# Surrogate-model predictions

- Fe3As in Cmcm, As and Fe on each other's sites, charge: 0: ML-r2SCAN total energy change on exchanging the positions of two nearby atoms 2.24 eV
- LaO9SbW2 in C2/c, pair of Sb_W and W_Sb antisite defects, charge: 0: ML-r2SCAN total energy change on exchanging the positions of two nearby atoms 2.45 eV
- MgNNi3 in Pm-3m, pair of Mg_Ni and Ni_Mg antisite defects, charge: 0: ML-r2SCAN total energy change on exchanging the positions of two nearby atoms 1.76 eV
- GeRh in C2/m, pair of Rh_Ge and Ge_Rh antisite defects, charge: 0: ML-r2SCAN total energy change on exchanging the positions of two nearby atoms 2.37 eV
- YMn2Ru in P4/mmm, Mn and Y on each other's sites, charge: 0: ML-r2SCAN total energy change on exchanging the positions of two nearby atoms 1.31 eV
- La3Re2O9 in P-1, Re and La on each other's sites, charge: 0: ML-r2SCAN total energy change on exchanging the positions of two nearby atoms 5.06 eV
- Ho7InO12 in C2/c, pair of In_Ho and Ho_In antisite defects, charge: 0: ML-r2SCAN total energy change on exchanging the positions of two nearby atoms 0.21 eV
- Ge2H2La in P-3m1, pair of H_Ge and Ge_H antisite defects, charge: 0: ML-r2SCAN total energy change on exchanging the positions of two nearby atoms 2.02 eV